formula & space group & functional & V/N [Å³ per atom] \\
\hline
LaAlPd$_{2}$BiSb & P$\bar{4}$m2 & ML-r²SCAN & 23.3 \\
trigonal MgLa2CS2 & P-3m1, no. 164 & ML-HSE & 21.3 \\